# ML estimates (not simulated directly)

ScHfAu6 (Pmm2)
functional: ML-r2SCAN
reflectivity at 450 nm: 42.6 %

Y2SnBiPd10 (P-4m2)
functional: ML-r2SCAN
bulk modulus B: 137 GPa

TiNi3Y2 (P4/mmm)
functional: ML-r2SCAN
solar absorptance αs (opaque): 42.6 %

CuAuS (Cmcm)
functional: ML-r2SCAN
polaron mass for holes: 0.70 m0

MgCdIn4Te8 (C2/c), at 300 K
functional: ML-r2SCAN+rVV10
lattice thermal diffusivity αL: 1.20 mm²/s

CeMnIr (P4/nmm)
functional: ML-r2SCAN
lowest plasmon energy: 12.5 eV

Sb2O2(WO4) (P2_12_12)
functional: ML-r2SCAN+rVV10
VB1–VB2 splitting: 0.011 eV

YAgPtSi2 (I-4m2)
functional: ML-r2SCAN
largest principal plasma frequency: 5.90 eV